| Formula | Space group | System | Theory | Remark | Result |
|---|---|---|---|---|---|
| orthorhombic YMgIr<sub>2</sub>Zn<sub>2</sub> | #44 | - | ML-GGA-PBEsol | - | predicted electronic band gap 0.00 eV |
| SiGe<sub>3</sub> channel with a B<sub>0.7</sub>La<sub>0.3</sub>O<sub>1.09</sub>N<sub>0.27</sub> dielectric | - | - | ML-r2SCAN with hybrid band edges | a learned potential made the glass; this method failed a lab check | conduction-edge offset (B<sub>0.7</sub>La<sub>0.3</sub>O<sub>1.09</sub>N<sub>0.27</sub> relative to SiGe<sub>3</sub>) 3.03 eV |
| monolayer GeS on Zn(0001) | - | - | ML-r2SCAN+rVV10 | - | work per unit area to rigidly separate the interface 0.54 J m-2 |
| monoclinic W<sub>2</sub>SbS<sub>2</sub> | #5 | neutral W vacancy, W-rich chemical potentials | ML-r²SCAN | - | defect formation enthalpy ΔH<sub>f</sub> 2.14 eV |
| monoclinic InHf<sub>6</sub>P<sub>3</sub>(001) surface | #11 | - | ML-r²SCAN | - | E<sub>surf</sub> 1.46 J m-2 |
| amorphous Si87Sc13 oxynitride with 22% N | - | - | an ML model of a learned potential | - | mass density 2.58 g/cc |
| crystalline Ti<sub>3</sub>Hf/HfSiO<sub>4</sub> interface | - | - | ML-r²SCAN | a learned potential made the glass; this method failed a lab check | EWF 3.89 eV |
| triclinic C<sub>16</sub>H<sub>28</sub>N<sub>10</sub>O<sub>10</sub>Zn | #2 | - | ML-r2SCAN+rVV10 | - | shear modulus G 8.0 GPa |